Estimates, from a fitted model

ML-estimated thermal conductivity [W/(m K)]:
SrS0.02O0.98 7.9
Al0.45Ga0.55N 40.9
Bi0.95Sr0.05MnSi3 5.9
RbGaSe2 1.47
Cu2SeS2 11.6
C2/m AlTaSe4 2.20
CrSiGeSb4Te7 0.60
Yb2Er2Lu2Ge6O21 3.58